# Properties predicted by machine learning for possibly hypothetical materials (not first-principles results)

At the ML-HSE06+SOC level, Al0.3125Ga0.6875As/Al0.75Ga0.25As0.875P0.125 on GaAs(001) (remark: this method failed a lab check) shows a valence band lineup (Al0.3125Ga0.6875As measured from Al0.75Ga0.25As0.875P0.125) of 0.3 eV. At the ML-r²SCAN+rVV10 with HSE06 band edges level, monolayer SnSe on Nb(110) (remark: this method failed a lab check) shows an n-type Schottky barrier height of 0.7 eV. According to ML-r²SCAN+rVV10 with HSE06 band edges, a face-centered cubic Al(110) contact on orthorhombic NdBO3(100), fit 2 (remark: this method failed a lab check; 4f levels left out) has an n-type Schottky barrier height of 2.1 eV. According to ML-r²SCAN+rVV10 with HSE06 band edges, Mg on Tb's site in KTbS2 (R-3m) (remark: further charges may be stable; 4f levels left out) has a trap level E_t − E_v (−/0) of 0.6 eV. According to an ML model of the study of adsorption in HSE06 (starting from r²SCAN's structures), a (31-2) slab of monoclinic intermetallic Ag5Cu4Zn2 (#12) has a DFT-HSE06 adsorption energy of atomic hydrogen of -0.1 eV. At the ML-r²SCAN+rVV10 level, a (100) slab of tetragonal Sn2GeO6 (#141) shows an ionization potential of 8.0 eV. At the ML-r²SCAN level, a-ITZO (Sn:In:Zn = 43:32:25) (remark: a learned potential made the glass) shows a static relative permittivity ε_r of 15. According to ML-r²SCAN, amorphous gallium-germanium-tellurium (27 at.% Ga, 46 at.% Ge and 27 at.% Te) (remark: a learned potential made the glass) has a static relative permittivity ε_r of 20. According to ML-HSE06, a (001) slab of orthorhombic yttrium orthoscandate (#62) (from the bulk band edges) has an ionization potential of 6.6 eV. At the ML-r²SCAN+rVV10 with HSE06 band edges level, Sn(100) on BaO-ended BaZrO3(001) (cubic perovskite structure) shows an n-type Schottky barrier height of 1.3 eV. At the ML-r²SCAN level, trigonal FePbNO6 (#149) shows a predicted E_g of 0.5 eV. According to ML-r²SCAN, cobalt-zirconium-tantalum amorphous alloy (63 at.% Co, 31 at.% Zr and 6 at.% Ta) (remark: a learned potential made the glass; the modulus is about 15% above a fully relaxed glass's) has a Young's modulus of 116 GPa. At the ML-r²SCAN level, ScAlNi8Sn2N2O2 (P2/m) shows a shear modulus of 55 GPa. According to ML-r²SCAN+rVV10, a (20-1) slab of monoclinic zirconium chromium hydride (Zr2CrH2) (#12) has a work function of 3.8 eV. According to ML-r²SCANh, orthorhombic potassium yttrium hafnium sulfide (KYHfS4) (#51) (remark: without LO-TO splitting) has a maximum zone-center phonon frequency (no LO-TO splitting) of 359 cm^-1. According to ML-r²SCAN, Ru and Cu on each other's sites in V2Ru4CuGe (P4/mmm) (charge: 0) has a formation energy of a close antisite pair of 0.1 eV.